Estimates, from a fitted model

compound | ML-estimated melting temperature [K]
Mg3Ta6Si4O26: 1800
Ca0.5Sr0.5F2: 1500
RbSbO3: 1700
In2CuSe3Br: 1100
Na8CeO6: 1300
Mn3P2: 1400
Cs10Sn2Pt3I18Cl12: 730
H19Pd24: 1000